Q: What does ML-r2SCAN+rVV10 give for amorphous Al oxynitride with 13% N (remark: a learned potential made the glass)?
A: The density is 3.14 g/cm³.

Task: estimate the ML-r2SCAN+rVV10 result for amorphous B0.52P0.32K0.16O1.66 (remark: a learned potential made the glass).
Answer: density 2.28 g/cm³

Q: What does ML-r2SCAN+rVV10 give for amorphous W0.59La0.27Nb0.14O2.52 (remark: a learned potential made the glass)?
A: The density is 5.74 g/cm³.

Q: What does ML-DFT (r2SCAN) give for amorphous Zr65W29Al6 (remark: a learned potential made the glass)?
A: The density is 9.18 g/cm³.

Task: estimate the ML-r2SCAN+rVV10 result for amorphous Te0.63S0.23Ge0.14 (remark: a learned potential made the glass).
Answer: density 4.87 g/cm³

Q: What does ML-r2SCAN+rVV10 give for amorphous Nb84Zr16 oxynitride with 42% N (remark: a learned potential made the glass)?
A: The density is 5.15 g/cm³.

Q: What does ML-r2SCAN+rVV10 give for amorphous Si0.68Ti0.23Sr0.09O1.91 (remark: a learned potential made the glass)?
A: The density is 2.74 g/cm³.

Q: What does ML-r2SCAN+rVV10 give for amorphous Ba0.55Te0.36W0.09O1.54 (remark: a learned potential made the glass)?
A: The density is 5.42 g/cm³.

Task: estimate the ML-DFT (r2SCAN) result for amorphous Zr0.59Y0.2B0.12Si0.09 (remark: a learned potential made the glass).
Answer: density 5.64 g/cm³

Task: estimate the ML-DFT (r2SCAN) result for amorphous Mo0.7Nb0.11Co0.1B0.09 (remark: a learned potential made the glass).
Answer: density 9.39 g/cm³

Q: What does ML-r2SCAN+rVV10 give for amorphous Si58B27La15 oxynitride with 60% N (remark: a learned potential made the glass)?
A: The density is 3.37 g/cm³.

Task: estimate the ML-r2SCAN+rVV10 result for amorphous boron bismuth oxynitride (B0.65Bi0.35O0.863N0.425) (remark: a learned potential made the glass).
Answer: density 5.15 g/cm³